Within ML-DFT (r2SCAN), SmSbAlO6 (#149) (remark: without LO-TO splitting) is found to have a highest Γ-point phonon frequency of 687 1/cm.
Within ML-r2SCANh, Er(OH)2Cl (#11) (remark: without LO-TO splitting) is found to have a highest Γ-point phonon frequency of 3764 1/cm.
Hf2Rh2BiSb (#6) was studied in ML-DFT (r2SCAN) (remark: without LO-TO splitting), where its highest Γ-point phonon frequency equals 206 1/cm.
KNaZnSeS (P-42m) was studied in ML-r2SCAN+rVV10 (remark: without LO-TO splitting), where its highest Γ-point phonon frequency equals 284 1/cm.
Within ML-DFT (r2SCAN), Nb2Co3Ge (#194) (remark: without LO-TO splitting) is found to have a highest Γ-point phonon frequency of 318 1/cm.
FeBi2O4 (C2/c) was studied in ML-r2SCANh (remark: without LO-TO splitting), where its highest Γ-point phonon frequency equals 598 1/cm.
CsNa4FeWO7 (Pmmn) was studied in ML-DFT (r2SCAN) (remark: without LO-TO splitting), where its highest Γ-point phonon frequency equals 834 1/cm.
BaO (#225) was studied in ML-r2SCAN0 (remark: without LO-TO splitting), where its highest Γ-point phonon frequency equals 151 1/cm.
Within ML-DFT (r2SCAN), LiRhS2 (#227) (remark: without LO-TO splitting) is found to have a highest Γ-point phonon frequency of 367 1/cm.
Within ML-DFT (r2SCAN), Y3MgCrS7 (P63) (remark: without LO-TO splitting) is found to have a highest Γ-point phonon frequency of 403 1/cm.
Within ML-DFT (r2SCAN), Li2H17C19N3O11 (#4) (remark: without LO-TO splitting) is found to have a highest Γ-point phonon frequency of 3540 1/cm.
Rb4HgP2 (R-3m) was studied in ML-r2SCAN+rVV10 (remark: without LO-TO splitting), where its highest Γ-point phonon frequency equals 337 1/cm.
Li5TlO4 (#137) was studied in ML-DFT (r2SCAN) (remark: without LO-TO splitting), where its highest Γ-point phonon frequency equals 657 1/cm.
Within ML-DFT (r2SCAN), Ca2Si (#62) (remark: without LO-TO splitting) is found to have a highest Γ-point phonon frequency of 276 1/cm.
Within ML-r2SCAN+rVV10, wurtzite-stannite Cu2ZnSiSe4 (remark: without LO-TO splitting) is found to have a highest Γ-point phonon frequency of 419 1/cm.
Within ML-r2SCAN+rVV10, Cu3NbTe3S (#160) (remark: without LO-TO splitting) is found to have a highest Γ-point phonon frequency of 402 1/cm.
Cs2Dy2SeS3 (#166) was studied in ML-r2SCAN+rVV10 (remark: without LO-TO splitting), where its highest Γ-point phonon frequency equals 281 1/cm.
SeAsS2 (#62) was studied in ML-r2SCAN+rVV10 (remark: without LO-TO splitting), where its highest Γ-point phonon frequency equals 432 1/cm.
Y2ZrSnO7 (P-4) was studied in ML-r2SCAN0 (remark: without LO-TO splitting), where its highest Γ-point phonon frequency equals 772 1/cm.
Within ML-r2SCAN+rVV10, ZnSnNP (#24) (remark: without LO-TO splitting) is found to have a highest Γ-point phonon frequency of 545 1/cm.
Na2ZrSiO5 (#14) was studied in ML-DFT (r2SCAN) (remark: without LO-TO splitting), where its highest Γ-point phonon frequency equals 1031 1/cm.
Hf2Re2As4O17 (#45) was studied in ML-DFT (r2SCAN) (remark: without LO-TO splitting), where its highest Γ-point phonon frequency equals 1028 1/cm.
Within ML-r2SCAN+U, Ac2AlVO6 (#12) (remark: without LO-TO splitting) is found to have a highest Γ-point phonon frequency of 749 1/cm.
Within ML-DFT (r2SCAN), Be27PoS26 (R3m) (remark: without LO-TO splitting) is found to have a highest Γ-point phonon frequency of 708 1/cm.
Within ML-r2SCAN+rVV10, BaSrY2S5 (#123) (remark: without LO-TO splitting) is found to have a highest Γ-point phonon frequency of 369 1/cm.
Within ML-DFT (r2SCAN), CrGe (P213) (remark: without LO-TO splitting) is found to have a highest Γ-point phonon frequency of 287 1/cm.
Pd2ClF3 (#198) was studied in ML-DFT (r2SCAN) (remark: without LO-TO splitting), where its highest Γ-point phonon frequency equals 472 1/cm.
CuPS2 (#62) was studied in ML-r2SCAN+rVV10 (remark: without LO-TO splitting), where its highest Γ-point phonon frequency equals 543 1/cm.
Within ML-DFT (r2SCAN), TaFe3CuSb3O14 (#15) (remark: without LO-TO splitting) is found to have a highest Γ-point phonon frequency of 767 1/cm.
Y4ScInSb2O14 (#2) was studied in ML-DFT (r2SCAN) (remark: without LO-TO splitting), where its highest Γ-point phonon frequency equals 739 1/cm.
GeOAsP (#156) was studied in ML-r2SCAN+rVV10 (remark: without LO-TO splitting), where its highest Γ-point phonon frequency equals 672 1/cm.
Within ML-r2SCAN+rVV10, Ge7Br3KN2O6 (C2/c) (remark: without LO-TO splitting) is found to have a highest Γ-point phonon frequency of 947 1/cm.